{"formula": "TbNb7Zn2Ge2", "sg": "No. 62", "xc": "ML-r2SCAN", "T_lum (film thickness 10 nm) [%]": 20.0}
{"formula": "Cu3Ga6Zn2Si2", "sg": "I-43m", "xc": "ML-r2SCAN", "elastic modulus (E) [GPa]": 75}
{"formula": "CdCo2F4", "sg": "No. 11", "xc": "ML-r²SCAN+rVV10", "estimated band-gap deformation potential dE_g/d ln V [eV]": 0.27}
{"formula": "LaAuSc2", "sg": "No. 63", "xc": "ML-r2SCAN", "longitudinal sound velocity vL [km/s]": 3.69}
{"formula": "BaMgZrZnRh4Pb6", "sg": "F-43m", "xc": "ML-r2SCAN", "volumetric mass density [g/cm^3]": 10.0}
{"formula": "V2ZrO3", "sg": "No. 14", "xc": "ML-r2SCAN", "volumetric mass density [g/cm^3]": 5.94}
{"formula": "MgCaY2Ru", "sg": "No. 123", "xc": "ML-r2SCAN", "solar absorptance of an opaque sample [%]": 40.8}
{"formula": "RbScSe2", "sg": "No. 166", "xc": "ML-r²SCAN+rVV10", "c-axis hole effective mass [m0]": 4.3}